Machine-learning estimates, not calculations

bixbyite In2O3 in Ia-3, nearest-neighbour configuration of the In interstitial and one W atom in place of a host In atom by estimated HSE06 -> binding energy for E_F pinned at mid-gap -2.66 eV
monoclinic ZrO2, Ba_Zr-F_O pair by ML-estimated HSE06 -> pair binding energy at total charge -1 0.9 eV
bulk 2H-MoS2, nearest-neighbor pair of Ti on the Mo site and As at a Mo site by surrogate HSE06 -> fixed-charge binding energy (q = -1) 0.5 eV
ZrSiO4 in I41/amd, first-neighbour pair formed by the Al_Si substitutional defect and Be at a site normally held by Si by ML-predicted HSE06 -> pair binding energy (Al_Si(+1) + Be_Si(+1) → Al_Si–Be_Si(+2)) 0.83 eV
β-Si3N4, complex of the B-on-Si substitution and a single Zr atom replacing Si at nearest-neighbour separation by ML-estimated HSE06 -> binding energy for B_Si(-1) + Zr_Si(-1) → B_Si–Zr_Si(-2) -0.11 eV
wurtzite AlN, complex of Mn on the Al site and an extra, interstitial H atom by surrogate HSE06 -> binding energy (positive if they attract) (Fermi level at mid-gap) 1.31 eV
h-BN in P63/mmc, Fe at an interstitial site paired with a single Ni interstitial at nearest-neighbour distance by estimated HSE06 -> binding energy of the complex formed via Fe_i(0) + Ni_i(0) → Fe_i–Ni_i(0) 1.26 eV
zinc-blende InP in F-43m, 1NN complex of the F_P substitutional defect with a vacancy on the P sublattice by estimated HSE06 -> equilibrium binding energy at mid-gap 0.32 eV